## Y2CuPtO6 (P21/c)
ML-r²SCAN results
total (electronic + ionic) dielectric constant: 16.7

## Sr3GaSb3 (Cmce)
ML-r²SCAN and r²SCAN+rVV10 results
total (electronic + ionic) dielectric constant: 17.1

## Na3GaF6 (P21/c)
ML-r²SCAN results
total (electronic + ionic) dielectric constant: 7.2

## SrSO4 (P6222)
ML-r²SCAN results
total (electronic + ionic) dielectric constant: 5.80

## BaLaCrTiO6 (P21)
ML-r²SCAN+U, with HSE06's ε∞ results
total (electronic + ionic) dielectric constant: 37.3

## Ag2Hg3Ga2S2Cl6 (P-1)
ML-HSEsol results
total (electronic + ionic) dielectric constant: 9.0

## Ho2In2GeS4 (P21/m)
ML-r²SCANh results
total (electronic + ionic) dielectric constant: 23.8

## BaAgSb (P63/mmc)
ML-r²SCAN+rVV10 results
total (electronic + ionic) dielectric constant: 20.5

## La4N2Te2Se (C2/m)
ML-r²SCAN and r²SCAN+rVV10 results
total (electronic + ionic) dielectric constant: 20.0

## BiGaO3 (R3c)
ML-r²SCAN results
total (electronic + ionic) dielectric constant: 41.2

## Tl2SBr4 (I4/mmm)
ML-HSEsol results
total (electronic + ionic) dielectric constant: 17.3

## CsNa2TaP8 (P4/nnc)
ML-r²SCAN and r²SCAN+rVV10 results
total (electronic + ionic) dielectric constant: 8.1

## SrCa3Mn8Sb8 (P212121)
ML-r²SCAN+rVV10 and HSE06 results
total (electronic + ionic) dielectric constant: 17.9

## CdGeTeSe (P3m1)
ML-r²SCAN results
total (electronic + ionic) dielectric constant: 29.0

## InU3O10 (P-1)
ML-r²SCAN+U and HSE06 results
total (electronic + ionic) dielectric constant: 17.3

## TlH2AsO3 (Pna21)
ML-r²SCAN results
total (electronic + ionic) dielectric constant: 9.6

## Fr2VSe2S (R-3)
ML-r²SCAN and r²SCAN+rVV10 results
total (electronic + ionic) dielectric constant: 7.2

## Ag2ZnSiSe3Te (Cm)
ML-r²SCAN and r²SCAN+rVV10 results
total (electronic + ionic) dielectric constant: 10.3

## KGeH3 (Pnma)
ML-r²SCAN results
total (electronic + ionic) dielectric constant: 7.1

## Co2InAlO6 (R3)
ML-r²SCAN+U and HSE06 results
total (electronic + ionic) dielectric constant: 10.8

## CaB2O4 (P21/c)
ML-r²SCAN results
total (electronic + ionic) dielectric constant: 9.6

## Tl4YNp3S8 (R-3m)
ML-r²SCAN and r²SCAN+rVV10 results
total (electronic + ionic) dielectric constant: 22.8

## Yb2TeO6 (P321)
ML-r²SCAN results
total (electronic + ionic) dielectric constant: 13.0

## TlPSeO3F4 (P-1)
ML-HSE06 results
total (electronic + ionic) dielectric constant: 7.5